## Ca3TeO6(10-1) (P21/c), from the bulk band edges
ML-HSE06 results
ionization energy: 7.42 eV

## Rb4Re6C4N4S9(01-1) (P-1), from the bulk band edges
ML-HSE06 results
ionization energy: 4.88 eV

## InSbS4 (P2/m), (100) surface, from the bulk band edges
ML-r2SCAN+rVV10 results
ionization energy: 6.58 eV

## Bi2SiTe5(010) (Cmc21), from the bulk band edges
ML-HSE06 results
ionization energy: 5.11 eV

## Sr4P6N12Te(110) (I-43m), from the bulk band edges
ML-r2SCAN results
ionization energy: 5.30 eV

## Ga2BAsSe3(1-10) (P1), from the bulk band edges
ML-r2SCAN+rVV10 results
ionization energy: 5.64 eV

## CuNi2Nb2O8(011) (P21/c), from the bulk band edges
ML-r2SCAN+U results
ionization energy: 6.06 eV

## Nb2Tl6O7(011) (P-1), from the bulk band edges
ML-r2SCAN results
ionization energy: 4.26 eV